Calculated results with some random noise added

Q: What does approximate HSE06 give for an interstitial O atom and Sn on the Hf sublattice on neighbouring sites in monoclinic HfO2 in P21/c?
A: The 0/-2 level, VBM-referenced is 2.54 eV.